Predictions of a model fitted to DFT (not simulated directly):

amorphous HfO<sub>2</sub>-SrO-SiO<sub>2</sub> (23 mol% SrO and 18 mol% SiO<sub>2</sub>, balance HfO<sub>2</sub>)
functional: ML-r2SCAN
remark: a learned potential made the glass
static relative permittivity ε<sub>r</sub>: 13.9

amorphous Ga61Ta35Sn4 oxide
functional: ML-r2SCAN
remark: a learned potential made the glass
static relative permittivity ε<sub>r</sub>: 13.1

amorphous In<sub>2</sub>O<sub>3</sub>-SnO<sub>2</sub>-Al<sub>2</sub>O<sub>3</sub>-Y<sub>2</sub>O<sub>3</sub> (29.1 mol% SnO<sub>2</sub>, 13.7 mol% Al<sub>2</sub>O<sub>3</sub> and 3.4 mol% Y<sub>2</sub>O<sub>3</sub>, balance In<sub>2</sub>O<sub>3</sub>)
functional: ML-r2SCAN
remark: a learned potential made the glass
static relative permittivity ε<sub>r</sub>: 15.0

amorphous Hf65Si23Ti12 oxide
functional: ML-r2SCAN
remark: a learned potential made the glass
static relative permittivity ε<sub>r</sub>: 14.8

amorphous Ga<sub>2</sub>O<sub>3</sub>-TiO<sub>2</sub>-SnO<sub>2</sub> (36.6 mol% SnO<sub>2</sub> and 22 mol% Ga<sub>2</sub>O<sub>3</sub>, balance TiO<sub>2</sub>)
functional: ML-r2SCAN
remark: a learned potential made the glass
static relative permittivity ε<sub>r</sub>: 16.4

amorphous Y<sub>2</sub>O<sub>3</sub>-TiO<sub>2</sub> (39.9 mol% Y<sub>2</sub>O<sub>3</sub>, balance TiO<sub>2</sub>)
functional: ML-r2SCAN
remark: a learned potential made the glass
static relative permittivity ε<sub>r</sub>: 22.1

amorphous ZrO<sub>2</sub>-P<sub>2</sub>O<sub>5</sub>-GeO<sub>2</sub> (19 mol% P<sub>2</sub>O<sub>5</sub> and 13.1 mol% GeO<sub>2</sub>, balance ZrO<sub>2</sub>)
functional: ML-r2SCAN
remark: a learned potential made the glass
static relative permittivity ε<sub>r</sub>: 12.6

amorphous In<sub>2</sub>O<sub>3</sub>-SiO<sub>2</sub> (49.3 mol% In<sub>2</sub>O<sub>3</sub>, balance SiO<sub>2</sub>)
functional: ML-r2SCAN
remark: a learned potential made the glass
static relative permittivity ε<sub>r</sub>: 11.6

amorphous Si83Ni17 oxynitride with 17% N
functional: ML-r2SCAN
remark: a learned potential made the glass
static relative permittivity ε<sub>r</sub>: 5.27

amorphous B<sub>2</sub>O<sub>3</sub>-Ta<sub>2</sub>O<sub>5</sub> (41 mol% Ta<sub>2</sub>O<sub>5</sub>, balance B<sub>2</sub>O<sub>3</sub>)
functional: ML-r2SCAN
remark: a learned potential made the glass
static relative permittivity ε<sub>r</sub>: 9.5

amorphous H<sub>37</sub>C<sub>28</sub>N<sub>21</sub>O<sub>14</sub> (mass density 2.384 g cm⁻³)
functional: ML-r2SCAN
remark: a learned potential made the glass
static relative permittivity ε<sub>r</sub>: 6.22

amorphous Al<sub>2</sub>O<sub>3</sub>-GeO<sub>2</sub>-B<sub>2</sub>O<sub>3</sub> (30.6 mol% Al<sub>2</sub>O<sub>3</sub> and 8.3 mol% B<sub>2</sub>O<sub>3</sub>, balance GeO<sub>2</sub>)
functional: ML-r2SCAN
remark: a learned potential made the glass
static relative permittivity ε<sub>r</sub>: 7.37

amorphous Al<sub>2</sub>O<sub>3</sub>-doped SiO<sub>2</sub> (14.9 mol% Al<sub>2</sub>O<sub>3</sub>)
functional: ML-r2SCAN
remark: a learned potential made the glass
static relative permittivity ε<sub>r</sub>: 4.46

amorphous Hf<sub>0.59</sub>Si<sub>0.2</sub>Te<sub>0.15</sub>Al<sub>0.06</sub>O<sub>1.31</sub>N<sub>0.44</sub>
functional: ML-r2SCAN
remark: a learned potential made the glass
static relative permittivity ε<sub>r</sub>: 16.7

amorphous Ti14P11S75
functional: ML-r2SCAN
remark: a learned potential made the glass
static relative permittivity ε<sub>r</sub>: 9.5

amorphous B₂₇.₈Al₂₀.₁O₁₂.₅N₃₉.₆
functional: ML-r2SCAN
remark: a learned potential made the glass
static relative permittivity ε<sub>r</sub>: 7.9

amorphous TiO<sub>2</sub>/Ta<sub>2</sub>O<sub>5</sub>-doped TeO<sub>2</sub> (12.4 mol% TiO<sub>2</sub> and 3.6 mol% Ta<sub>2</sub>O<sub>5</sub>)
functional: ML-r2SCAN
remark: a learned potential made the glass
static relative permittivity ε<sub>r</sub>: 24.1

amorphous Ga57Al24Zn12Si7 oxide
functional: ML-r2SCAN
remark: a learned potential made the glass
static relative permittivity ε<sub>r</sub>: 10.1

amorphous Hf<sub>0.82</sub>Si<sub>0.18</sub>O<sub>0.8</sub>N<sub>0.8</sub>
functional: ML-r2SCAN
remark: a learned potential made the glass
static relative permittivity ε<sub>r</sub>: 21.3

amorphous Cr65Si22Y13 oxide
functional: ML-r2SCAN
remark: a learned potential made the glass
static relative permittivity ε<sub>r</sub>: 9.9

amorphous Si<sub>0.84</sub>Al<sub>0.16</sub>O<sub>0.96</sub>N<sub>0.64</sub>
functional: ML-r2SCAN
remark: a learned potential made the glass
static relative permittivity ε<sub>r</sub>: 6.31

amorphous Nb<sub>2</sub>O<sub>5</sub>-doped Ga<sub>2</sub>O<sub>3</sub> (23 mol% Nb<sub>2</sub>O<sub>5</sub>)
functional: ML-r2SCAN
remark: a learned potential made the glass
static relative permittivity ε<sub>r</sub>: 13.1

amorphous Zr<sub>0.48</sub>Hf<sub>0.39</sub>Ba<sub>0.13</sub>O<sub>0.75</sub>N<sub>0.75</sub>
functional: ML-r2SCAN
remark: a learned potential made the glass
static relative permittivity ε<sub>r</sub>: 24.1

amorphous Ge43As13Te44
functional: ML-r2SCAN
remark: a learned potential made the glass
static relative permittivity ε<sub>r</sub>: 27.3

amorphous Hf71Si23Zr6 oxide
functional: ML-r2SCAN
remark: a learned potential made the glass
static relative permittivity ε<sub>r</sub>: 14.7

amorphous Te<sub>43</sub>Se<sub>36</sub>Ga<sub>13</sub>Ge<sub>8</sub>
functional: ML-r2SCAN
remark: a learned potential made the glass
static relative permittivity ε<sub>r</sub>: 20.7

amorphous La<sub>2</sub>O<sub>3</sub>-P<sub>2</sub>O<sub>5</sub> (42 mol% P<sub>2</sub>O<sub>5</sub>, balance La<sub>2</sub>O<sub>3</sub>)
functional: ML-r2SCAN
remark: a learned potential made the glass
static relative permittivity ε<sub>r</sub>: 15.1

amorphous Al<sub>2</sub>O<sub>3</sub>-ZrO<sub>2</sub> (44.9 mol% Al<sub>2</sub>O<sub>3</sub>, balance ZrO<sub>2</sub>)
functional: ML-r2SCAN
remark: a learned potential made the glass
static relative permittivity ε<sub>r</sub>: 14.3

amorphous S48La34B18 oxide
functional: ML-r2SCAN
remark: a learned potential made the glass
static relative permittivity ε<sub>r</sub>: 9.9

amorphous Sb<sub>47</sub>Se<sub>43</sub>Si<sub>10</sub>
functional: ML-r2SCAN
remark: a learned potential made the glass
static relative permittivity ε<sub>r</sub>: 22.7

amorphous As17Ga26Te22Se35
functional: ML-r2SCAN
remark: a learned potential made the glass
static relative permittivity ε<sub>r</sub>: 14.8

amorphous Ge21Sb16Te45Se18
functional: ML-r2SCAN
remark: a learned potential made the glass
static relative permittivity ε<sub>r</sub>: 27.2